Q: What does ML-r²SCAN give for Pt13Pd2 [P4/mmm, no. 123]?
A: The lowest plasmon is 23.4 eV.

Q: What does ML-r²SCAN give for Sc3In4Ba2Ge [P-4m2, no. 115]?
A: The lowest plasmon is 11.3 eV.

Q: What does ML-r²SCAN give for Sc6GaBi [P21/m]?
A: The lowest plasmon is 13.9 eV.

Q: What does ML-r²SCAN give for Sc3NiGa3Sn2 [P-62m]?
A: The lowest plasmon is 14.5 eV.

Task: estimate the ML-r²SCAN result for SnCuRhNp [F-43m, no. 216].
Answer: lowest plasmon 14.1 eV

Task: estimate the ML-r²SCAN result for Ta3Al3Ge2 [Cmcm].
Answer: lowest plasmon 19.6 eV

Task: estimate the ML-r²SCAN result for Pd4ZrSc2Ge4 [Immm, no. 71].
Answer: lowest plasmon 16.5 eV

Q: What does ML-r²SCAN give for RhFe2Li3 [P6_3/mcm, no. 193]?
A: The lowest plasmon is 8.6 eV.